The numbers that follow are not calculations or measurements: all are machine-learned estimates of what the specified method would give. Some random noise has been added.

In ML-estimated HSE06, the pairing energy (neutral defects, positive if bound) associated with the sulfur–lithium complex (S(Ge)–Liᵢ) in zinc-blende Si₀.₅Ge₀.₅ (alloy in an ordered configuration) is 0.6 eV.
In ML-estimated HSE06, the binding energy of the complex (neutral pair from neutral constituents, positive means attraction) associated with the complex formed by vanadium substituting for Al and a Ni interstitial in rhombohedral perovskite lanthanum aluminium oxide is 0.87 eV.
Turning to interstitial B next to interstitial Fe in diamond-cubic Ge (Fd-3m), the ML-estimated HSE06 pairing energy for neutral defects (isolated defects minus complex) amounts to 2.4 eV.
The ML-estimated HSE06 prediction for the binding energy (positive if they attract) (between neutral defects) of a pair made of Ru at an interstitial site and H at the Ge position (Ruᵢ–H_Ge) in zincblende Si₀.₅Ge₀.₅ (alloy in an ordered configuration) is about 3.5 eV.
According to ML-estimated r²SCAN, the segregation energy (negative when the best interface site is more stable than a site inside the semiconductor) for Hf on Si(001) with interstitial chlorine at the interface (remark: an idealized interface) equals about -1.41 eV.
For reference, the ML-estimated r²SCAN+rVV10 relaxed work of separation (impurity left on the energetically preferred surface) for a layer of Rh(001) on a substrate of LiNbO$_{3}$(11$\bar{2}$0) with 3.7e14 atoms/cm² of sulfur sandwiched between them (remark: this method failed a lab check: a work of adhesion's change between two substrates) is 0.5 J/m².
In the ML-estimated r²SCAN description of La(111) deposited over hydrogen at 11.4 atoms per nm² on Al-terminated Ti$_{3}$AlC$_{2}$(0001) (remark: not checked against measurements), the work of separation (relaxed separated slabs minus the joined interface, per unit area, with the impurity on its preferred side) is 1.83 J/m².
For a system consisting of the defect in diamond cubic Si (Fd-3m) made by adding interstitial palladium to a vacancy whose nearest neighbours include two Se, the ML-estimated HSE06 sequential binding energy (energy with which the preformed neutral cluster holds one further neutral interstitial) is 2.6 eV.
Modelling H on As's site next to interstitial Li in zinc-blende AlAs (F-43m) with ML-estimated HSE06, one finds that the binding energy for neutral pair from neutral constituents (energy cost of separating the pair) is about 1.5 eV.
Q: What is the ML-estimated HSE06 interstitial binding energy (relative to the existing neutral cluster and a distant neutral interstitial, positive if bound) for tungsten at an interstitial site added to a vacancy with three Sb on neighbouring lattice sites in diamond-cubic Ge (Fd-3m)? A: 2.3 eV.
[ML-estimated r²SCAN+rVV10] The relaxed work of separation (impurity left on the energetically preferred surface) for Al-terminated LiAlO$_{2}$(101) covered first with 3.6 atoms/nm² of silicon and then with In(101) (remark: this method failed a lab check: a work of adhesion's change between two substrates) is 0.8 J/m².
The table lists the ML-estimated HSE06 total cluster binding energy for a vacancy whose nearest neighbours include three S and one C in diamond-cubic Ge (remark: all defects neutral) as about 7.36 eV.
With ML-estimated r²SCAN+rVV10, the work of separation after relaxation for the Rh(111)/Sr$_{2}$TiO$_{4}$(001) boundary decorated with 0.71 ML of boron (remark: this method failed a lab check: a work of adhesion's change between two substrates) is 2.77 J/m².
The table lists the ML-estimated r²SCAN interface segregation energy (lowest-energy interface site minus semiconductor bulk site) for an interstitial molybdenum atom at the buried interface of RhGa (relaxed from COD 1540930)-covered Si(001) (remark: an idealized interface) as -2.4 eV.
For an extra gold atom between lattice sites sitting between the CuSe$_{2}$ film and the Si(001) surface (remark: an idealized interface), the dopant segregation energy (best interface site relative to the semiconductor interior, negative if the interface is preferred) at the ML-estimated r²SCAN level of theory is -2.10 eV.
ML-estimated r²SCAN relaxed work of separation for Bi(0001) bonded to V-terminated VB$_{2}$(0001) with 1.4e15 nitrogen atoms per square centimetre in between (remark: not checked against measurements): 0.0 J/m².
The table lists the ML-estimated HSE06 binding energy of the complex (neutral pair from neutral constituents, > 0 is attractive) for a Be substitutional on Al paired with the Li interstitial (Be_Al–Li_i) in AlAs as 2.3 eV.
